AlSb/a-SiO2 interface; ML-DFT (r2SCAN) (remark: a learned potential made the glass); unrelaxed work of separation: 0.77 J/m²
AgPd (P4/mmm, no. 123), silver–palladium anti-site defect pair, charge: 0; ML-DFT (r2SCAN); energy to exchange two nearby atoms: 0.08 eV